Machine-learning estimates, not calculations

compound, theory, remark, separation work [J m⁻²]
P63/mmc MoS2(0001) on R-3m CsICl2(01-12), ML-predicted r2SCAN+rVV10, -, 0.2
V3B4(001)/LiTl(100), ML-predicted r2SCAN+rVV10, -, 2.3
P4/mbm Ta3B2(110) on P63/mmc ScAl3C3(0001), ML-predicted r2SCAN+rVV10, this method failed a lab check: work of separation, 2.8
P63/mmc Ru(0001) on Pnma CaTiO3(010), ML-predicted r2SCAN+rVV10, this method failed a lab check: work of separation, 1.8
I-4 ZnGa2Se4(100) on Pnma Ba3GeO(010), ML-predicted r2SCAN+rVV10, -, 0.8
Nb3Si(110)/Ta6S(001), ML-predicted r2SCAN+rVV10, -, 5.5
Al(111)/Zr3Al3C5(0001), ML-predicted r2SCAN+rVV10, -, 2
Cu2ZnGeS4(001)/RbSmO2(10-14), ML-predicted r2SCAN+rVV10, -, 0.9
ScAl3(110)/FeRh(100), ML-predicted r2SCAN+rVV10, -, 3.9
RhSi(100)/InGaSb2(001) [zincblende (100)], ML-predicted r2SCAN+rVV10, this method failed a lab check: work of separation, 1.7
P6222 NbGe2(10-11) on Cmc21 Si2N2O(110), ML-predicted r2SCAN+rVV10, this method failed a lab check: work of separation, 1.6
P4/nmm InBi(001) on Fm-3m CaO(100), ML-predicted r2SCAN+rVV10, this method failed a lab check: work of separation, 0.4
Pd20Te7(01-12)/SrNb2O6(011), ML-predicted r2SCAN+rVV10, this method failed a lab check: work of separation, 0.8
I41/amd Zr9S2(101) on Cmc21 Si2N2O(100), ML-predicted r2SCAN+rVV10, this method failed a lab check: work of separation, 3.6
MgAu(110)/Ti4O5(001), ML-predicted r2SCAN+rVV10, -, 1.4
Pm-3m SrTl(110) on Cmcm Al2TiO5(010), ML-predicted r2SCAN+rVV10, this method failed a lab check: work of separation, 1.1